Machine-learning estimates for real and hypothetical materials (not first-principles results):

Within ML-r2SCAN and r2SCAN+rVV10, PbAl(OH)$_2$F$_3$ [#2] is found to have a static dielectric constant of 11.2.